# Values estimated by a neural network (not simulated directly)

compound & symmetry & system & method & remark & result \\
\hline
a-Se$_{0.4}$Te$_{0.27}$Sn$_{0.25}$As$_{0.08}$ & - & - & ML-r2SCAN & a learned potential made the glass & static k value 24.1 \\
ErH2 on β-Ga2O3(001) & - & - & ML-r2SCAN with HSE06 band edges & this method failed a lab check; 4f levels left out & E$_c$ − E$_F$ at the interface -0.14 eV \\
amorphous germanium titanium oxynitride (Ge$_{0.9}$Ti$_{0.1}$ON$_{0.667}$) & - & - & ML-r2SCAN & a learned potential made the glass & formation energy per atom -1.50 eV per atom \\
a-Y$_{0.79}$Hf$_{0.16}$Ti$_{0.05}$O$_{1.6}$ & - & - & ML-r2SCAN with HSE06's shift & a learned potential made the glass; this method failed a lab check & estimated optical band gap (Tauc) 4.79 eV \\
orthorhombic Br2 Nb1 O2 Tl1 & Amm2, #38 & - & ML-r2SCAN & - & electronic dielectric permittivity ε$_{el}$ (r2SCAN meta-GGA) 5.01 \\
cubic Mg16 Pd9 & F$\bar{4}$3m, #216 & neutral Pd vacancy defect (VPd), Pd-rich conditions & ML-r2SCAN & - & defect formation energy 0.91 eV \\
tetragonal Ag16 As8 Bi1 P7 S32 & I$\bar{4}$, #82 & - & ML-r2SCANh & - & estimated band gap E$_g$ 2.00 eV \\
monolayer ZrNCl on In(101) & - & - & ML-r2SCAN+rVV10 with HSE06 band edges & this method failed a lab check & E$_c$ − E$_F$ at the interface 0.16 eV \\
cubic AgCl(110) deposited on tetragonal AgGaS$_2$(101) & - & - & ML-r2SCAN+rVV10 & this method failed a lab check & interfacial work of separation 0.80 J m⁻² \\
tetragonal B2 Co2 Fe4 Te5 Ti1 & P4$_2$/mcm, #132 & - & ML-r2SCAN & - & estimated band gap E$_g$ 0.00 eV \\
monoclinic B1 Ba1 Bi1 O4 (20$\bar{1}$) surface & C2/m, #12 & - & ML-r2SCAN & - & γ$_{surf}$ 0.36 J m⁻² \\
hexagonal Ca1 Cu1 P1 & P6$_3$/mmc, #194 & Ru incorporated on the Ca sublattice (RuCa) & ML-r2SCAN with HSE06 band edges & further charges may be stable & (1+/0) donor level above the valence band 0.01 eV \\
monoclinic Ba2 La1 O6 Sb1 (010) surface & P2$_1$/c, #14 & from the bulk band edges & ML-r2SCAN & - & E$_{vac}$ − E$_{VBM}$ 5.81 eV \\
amorphous silicon lanthanum titanium oxynitride (Si$_{0.75}$La$_{0.19}$Ti$_{0.06}$O$_{0.953}$N$_{0.635}$) & - & - & an ML model of a learned potential & - & density (d) 3.59 g/cc \\
trigonal Ac1 Ir1 Ni1 O6 & P312, #149 & - & ML-r2SCAN+U & - & conduction-band effective mass 3.9 m_0 \\
Hg2Zn3GeP2Se4 & P-4m2 & - & ML-PBEsol & - & G-modulus 25.8 GPa \\